{"formula": "Ti3CuGe2", "sg": "P4/nmm, #129", "case": "V_Cu^0, Cu-rich", "xc": "ML-r²SCAN", "defect formation energy [eV]": 0.89}
{"formula": "Mg2SnS4", "sg": "P2/m, #10", "case": "V_S^0, S-rich", "xc": "ML-r²SCAN", "defect formation energy [eV]": 1.30}
{"formula": "Sr3Ga2O6", "sg": "R3, #146", "case": "V_O^0, O-rich", "xc": "ML-r²SCAN", "defect formation energy [eV]": 4.23}
{"formula": "Sc3Pd4", "sg": "R-3, #148", "case": "V_Pd^0, Pd-rich", "xc": "ML-r²SCAN", "defect formation energy [eV]": 1.63}
{"formula": "Pt5SiHg2", "sg": "I4/mcm, #140", "case": "V_Hg^0, Hg-rich", "xc": "ML-r²SCAN", "defect formation energy [eV]": 0.53}
{"formula": "BaCa2(AsO4)2", "sg": "R-3, #148", "case": "V_O^0, O-rich", "xc": "ML-r²SCAN", "defect formation energy [eV]": 2.55}
{"formula": "CaAuGaO4", "sg": "Pnna", "case": "neutral Ca vacancy, Ca-rich", "xc": "ML-r2SCAN+U", "defect formation energy [eV]": 9.94}
{"formula": "BaThPd6", "sg": "P4/mmm, #123", "case": "V_Pd^0, Pd-rich", "xc": "ML-r²SCAN", "defect formation energy [eV]": 0.94}
{"formula": "Sr6Ca2As2Te5", "sg": "R-3m, #166", "case": "V_Te^0, Te-rich", "xc": "ML-r2SCAN+rVV10", "defect formation energy [eV]": 4.67}
{"formula": "Zr6PdZn", "sg": "Pm-3, #200", "case": "V_Pd^0, Pd-rich", "xc": "ML-r²SCAN", "defect formation energy [eV]": 3.64}
{"formula": "Cu2HgGeTe4", "sg": "I-42m, #121", "case": "V_Cu^0, Cu-rich", "xc": "ML-r2SCAN+rVV10", "defect formation energy [eV]": 0.15}
{"formula": "ScCoPdIn", "sg": "F-43m, #216", "case": "V_Pd^0, Pd-rich", "xc": "ML-r²SCAN", "defect formation energy [eV]": 1.61}
{"formula": "EuSn22WO48", "sg": "Cmm2", "case": "neutral O vacancy, O-rich", "xc": "ML-r²SCAN", "defect formation energy [eV]": 3.43}
{"formula": "YCr6Sn6", "sg": "Amm2, #38", "case": "V_Sn^0, Sn-rich", "xc": "ML-r²SCAN", "defect formation energy [eV]": 1.56}
{"formula": "Ni3Pd4Cu", "sg": "P4mm", "case": "neutral Pd vacancy, Pd-rich", "xc": "ML-r²SCAN", "defect formation energy [eV]": 1.36}
{"formula": "Mo2CoIr3", "sg": "P21/m, #11", "case": "V_Co^0, Co-rich", "xc": "ML-r²SCAN", "defect formation energy [eV]": 2.10}